crystal  symmetry  system  functional  result
lanthanum niobate(0001) slab  P6₃/mcm  from the bulk band edges  ML-HSE06  electron affinity 1.23 eV
Ag₂PoF₆  Cccm  -  ML-HSE06  reflectance below the gap 0.0638
Ca₂Cu₃Si₂  C2/m  -  ML-r2SCAN  interband ε2 (5 eV) 6.26
Bi₂CdSnS₆  Pc  -  ML-r²SCAN+rVV10  predicted least direct gap 1.42 eV